Machine-learning estimates, not calculations

Formula, Symmetry, Case, Functional, Result
rock-salt MgO, -, Na at a Mg site next to P replacing an O atom, ML-predicted HSE06, binding energy of the pair in charge state +2 1.9 eV
alpha-quartz SiO2, -, Li_Si-S_O pair, ML-estimated HSE06, pair binding energy at total charge -3 0.96 eV
cubic BN, -, S on N's site next to interstitial Li, ML-predicted HSE06, binding energy evaluated at the valence band's top -0.92 eV
zinc-blende InP, -, substitutional P on the In sublattice beside a Li_In substitution, ML-estimated HSE06, complex binding energy with E_F at mid-gap 1.25 eV
HfZrO4, Pc, "Y substituting for Zr as a nearest neighbour of an extra Co atom between lattice sites, an ordered alloy", ML-estimated HSE06, "energy lowering upon pairing, Y_Zr(-1) + Co_i(+3) → Y_Zr–Co_i(+2) 0.67 eV"
diamond cubic Si, Fd-3m, 1NN complex of a single H interstitial with Cr at an interstitial site, ML-predicted HSE06, binding energy at E_F = the valence band's top 0.26 eV
ferroelectric orthorhombic HfO2, -, "extra, interstitial F atom beside a C interstitial", ML-HSE06, binding energy (positive if they attract) (C_i(+4) + F_i(-1) → C_i–F_i(+3)) 1.17 eV
bixbyite Y2O3, -, Te_O-Zr_Y pair, ML-HSE06, binding energy in the neutral charge state 0.81 eV
4H-SiC, P63mc, In on Si's site next to interstitial N, ML-estimated HSE06, binding energy of the -1 complex 0.03 eV
bixbyite In2O3, -, complex of Ta on the In sublattice and C substituting for O at nearest-neighbour separation, surrogate HSE06, complex binding energy with E_F at the conduction band's bottom 0.74 eV
wurtzite GaN, -, first-neighbour pair formed by interstitial C and substitutional Sn on the Ga site, ML-estimated HSE06, fixed-charge binding energy (q = -1) 0.63 eV
"In0.5Ga0.5As, with In and Ga in alternate (001) planes (the real alloy is mostly random)", -, Si on In's site next to W on Ga's site, surrogate HSE06, binding energy (positive if they attract) (Si_In(+1) + W_Ga(+1) → Si_In–W_Ga(+2)) -0.27 eV
monoclinic Ga2O3, -, first-neighbour pair formed by Sc at a site normally held by Ga and the Be_Ga substitutional defect, estimated HSE06, neutral complex dissociation energy 0.09 eV
ZrSiO4, I41/amd, nearest-neighbor pair of the O vacancy and Ti at a Zr site, ML-HSE06, fixed-charge binding energy for Ti_Zr(-1) + v_O(-2) → Ti_Zr–v_O(-3) 0.06 eV
diamond, -, P in place of one C atom beside Co on the C site, estimated HSE06, binding energy (positive if they attract) (Co_C(-1) + P_C(0) + e⁻ → Co_C–P_C(-2)) 0.73 eV
β-Si3N4, -, nearest-neighbour configuration of B occupying one Si site and the Na interstitial, estimated HSE06, pair binding energy (B_Si(0) + Na_i(+1) → B_Si–Na_i(+1)) 0.5 eV